Q: What does ML-r²SCAN with HSE06 band edges give for Ge on B's site in Li3BN2 (P21/c) (remark: further charges may be stable)?
A: The transition level above valence band (0/-1) is 2.5 eV.

Q: What does ML-DFT-HSE06 give for interstitial oxygen in Ga2Ge4O11 (C2) (remark: further charges may be stable)?
A: The transition level above valence band (0/-1) is 2.7 eV.